Please note that all values here are machine-learned estimates of the indicated method's results, not actual calculations or measurements. Some random noise has been added.

Our surrogate r2SCAN+rVV10 estimate of the relaxed separation work (lower of the values for leaving the impurity on the film or on the substrate) for an interface holding 13.7 atoms of O per square nanometre between Pb(111) and Si-ended caesium chloride-type RuSi(111) (remark: this method has passed no lab check, and failed one on pairs that react) is 1.0 J/m².
When an interstitial Co atom directly beside an extra Mo atom between lattice sites in zinc-blende ZnTe is treated with surrogate HSE06, the pair binding strength (energy by which the neutral pair lies below its separate neutral constituents) is 1.83 eV.
The value we adopt for the surrogate HSE06 pair stabilization energy (energy saved by combining two neutral defects into a neutral complex) of Mo substituting for Si next to the Se_Si substitutional defect in silicon is about 2.14 eV.
At the surrogate HSE06 level, the defect-pair binding energy for the 1NN complex of a single Mo interstitial with one Ni atom in place of a host Ce atom in fluorite CeO2 (remark: all defects neutral) is 3.2 eV.
The surrogate HSE06 data give the neutral complex binding energy for a pair of adjacent defects in Ge comprising the Br_Ge substitutional defect and substitutional Ga on the Ge site as 1.28 eV.
Surrogate r2SCAN | amorphous CaO on Si(001) with H at an interstitial site at the interface (remark: an idealized interface; a learned potential made the glass) | energy of segregation (dopant at the optimal interface site minus dopant in the semiconductor) | -0.8 eV
For Ba at a site normally held by Ge paired with a single Pt atom replacing Ge at nearest-neighbour distance in Ge, surrogate HSE06 gives the binding energy (cost of moving the two defects far apart, all species neutral) as 1.16 eV.
The short answer is that the surrogate r2SCAN segregation energy (minimum dopant energy over interface sites minus its energy within the semiconductor) for Al occupying one Si site at the interface between CuAl (relaxed from COD 9017528) and Si(111) (remark: an idealized interface) is -1.3 eV.
The surrogate HSE06 result for the pair binding strength (energy by which the neutral pair lies below its separate neutral constituents) of the first-neighbour pair formed by the Ni_i defect and a substitutional Zr atom in Si (Fd-3m) is 1.8 eV.
Surrogate r2SCAN+rVV10 relaxed interfacial work of separation for a film of Ti(0001) on Sr-ended orthorhombic perovskite-type SrHfO3(010) with H at a dose of 3.0e14 cm^-2 at the interface (remark: this method failed a lab check: a work of adhesion's change between two substrates): about 1.8 J/m².
What does surrogate HSE06 give for the binding energy of the added interstitial of the complex formed when the Fe_i defect joins the vacancy-centred SV cluster in silicon (remark: all defects neutral)? 3.52 eV.
Entry for substitutional Fe and vanadium at an interstitial site side by side in Ge: surrogate HSE06 complex binding energy (sum of the two neutral formation energies minus that of the neutral pair) = 2.9 eV.
We consider the first-neighbour pair formed by Ga at a site normally held by Ti and Te at a site normally held by O in rutile TiO2, for which the surrogate HSE06 binding energy (energy released when two neutral defects form a neutral pair) is about 1.4 eV.
If surrogate r2SCAN is used for Be on the Si sublattice at the boundary between Si(001) and a film of amorphous Sc0.9Al0.1O1.5 (remark: an idealized interface; a learned potential made the glass), the resulting segregation energy is -0.7 eV.
